Neural-network predictions for possibly hypothetical materials

At the ML-r2SCAN+U level, Mn3Ni3As4O16 (122) (space group No. 25) (from the bulk band edges) shows an ionization potential of 6.14 eV.
At the ML-r2SCAN+rVV10 level, the (100) surface of SrMgF4 (space group Cmc21) (from the bulk band edges) shows an ionization potential of 7.88 eV.